Formula	Symmetry	Functional	Result
(010)-oriented Mg2 O5 Te1 surface	#63	ML-r2SCAN meta-GGA	valence band maximum below the vacuum level 7.44 eV
cubic CeO2 (110) covered by cubic AlAs (110)	-	ML-r2SCAN+rVV10 with HSE06 band edges	valence band discontinuity ΔEv (positive if higher in the film) 2.50 eV